Rough figures, taken from calculations and perturbed at random

CuAu-I ordered InGaAs2 (space group P-4m2), Si on In's site next to interstitial H, an ordered alloy / approximate HSE / (0/2+) transition level above the valence band: 0.38 eV
diamond cubic elemental silicon, Al_Si-Vac_Si / approximate HSE (remark: at or just beyond a band edge in HSE06) / (3−/2−) triple acceptor level above the valence band: 1.07 eV
h-boron nitride (space group No. 194), N_B-Vac_B / approximate HSE / (−/0) acceptor level above the valence band: 3.19 eV
monoclinic HfO2 (space group P21/c), S on O's site next to interstitial Cu / approximate HSE (remark: S_O–Cu_i(+6) may not be converged; a level of S_O–Cu_i may be missing) / (4+/6+) transition level above the valence band: 1.79 eV
alpha-quartz silicon dioxide (space group No. 154), Zr_Si-Na_i / approximate HSE (remark: the host may rearrange around Zr_Si–Na_i(-1)) / (−/+) transition level above the valence band: 5.98 eV
α-aluminium oxide (space group No. 167), C_Al-H_i / approximate HSE (remark: C_Al–H_i(+2) may not be converged) / (0/2+) transition level above the valence band: 3.52 eV
cubic Y2O3 (space group Ia-3), Si on Y's site next to a vacancy of Y / approximate HSE (remark: the host may rearrange around Si_Y–v_Y(+1)) / (2−/+) transition level above the valence band: 2.22 eV
HfSiO4 (space group I41/amd), P on Si's site next to P on Si's site / approximate HSE / (0/2+) transition level above the valence band: 4.85 eV
3C-gallium(III) phosphide, Si_Ga-H_i / approximate HSE / (0/2+) transition level above the valence band: 0.19 eV
4H-SiC (space group P63mc), Mg on Si's site next to interstitial C / approximate HSE (remark: Mg_Si–C_i(+2) can rearrange into a lower defect; Mg_Si–C_i can rearrange into a lower defect) / (+/2+) double donor level above the valence band: 1.16 eV
β-Ga2O3 (space group C2/m), Si on Ga's site next to Ti on Ga's site / approximate HSE / (+/2+) double donor level above the valence band: 3.09 eV
monoclinic hafnium zirconate (space group No. 7), Ta_Hf-O_i, alloy in an ordered configuration / approximate HSE (remark: the host may rearrange around Ta_Hf–O_i(-4); some electrons of Ta_Hf–O_i(-4) may be the host's own; the host may rearrange around Ta_Hf–O_i(-7); Ta_Hf–O_i(-7) may not be converged; some electrons of Ta_Hf–O_i(-7) may be the host's own) / (7−/4−) transition level above the valence band: 5.91 eV
rhombohedral lanthanum aluminum oxide (space group No. 167), F_O-H_i / approximate HSE / (0/2+) transition level above the valence band: 4.08 eV
2H-WSe2 (space group P63/mmc), Cl on Se's site next to Cl on Se's site / approximate HSE (remark: Cl_Se–Cl_Se(+2) has its parts in two layers) / (0/2+) transition level above the valence band: 1.18 eV
zinc-blende InP (space group F-43m), O on P's site next to a vacancy of P / approximate HSE (remark: the host may rearrange around O_P–v_P(+2); the host may rearrange around O_P–v_P(0)) / (0/2+) transition level above the valence band: 0.7 eV
cubic carbon (space group No. 227), Mg_C-C_i / approximate HSE (remark: Mg_C–C_i(+2) has rearranged away from the named sites; Mg_C–C_i(+1) has rearranged away from the named sites) / (+/2+) double donor level above the valence band: 2.77 eV
rutile titania, Vac_O-Vac_Ti / approximate HSE (remark: sensitive to the host's soft mode; the host may rearrange around v_O–v_Ti(+1)) / (2−/+) transition level above the valence band: 0.98 eV
hexagonal lanthanum(III) oxide, Al_La-Vac_O / approximate HSE / (2−/−) double acceptor level above the valence band: 5.41 eV
monoclinic zirconium oxide, N_O-N_O / approximate HSE / (2−/+) transition level above the valence band: 2.47 eV
α-quartz germanium oxide, N_O-N_O / approximate HSE / (2−/0) transition level above the valence band: 3.83 eV
bixbyite indium sesquioxide, Al_In-Mo_In / approximate HSE / (+/2+) double donor level above the valence band: 2.02 eV
wurtzite gallium(III) nitride (space group No. 186), B_Ga-Sc_Ga / approximate HSE / (0/+) donor level above the valence band: 0.48 eV
wurtzite aluminium nitride, Ga_Al-Vac_Al / approximate HSE (remark: Ga_Al–v_Al can rearrange into a lower defect) / (3−/2−) triple acceptor level above the valence band: 2.5 eV
cubic zinc(II) sulfide, point defect Vac_S / approximate HSE / (2−/−) double acceptor level above the valence band: 3.06 eV